## Hf6LaSn2 [P-62m]
ML-r²SCAN results
shear modulus: 47.8 GPa

## Mg2NbN3 [Ama2]
ML-r²SCAN results
hole mass: 1.12 m_e

## Sr5Nb2O10 [Cm], at 300 K
ML-r²SCAN results
isotopically pure lattice thermal conductivity: 1.47 W/(m K)

## Y8Si7CO28 [Cm], (130) surface, from the bulk band edges
ML-r²SCAN results
ionization potential: 7.06 eV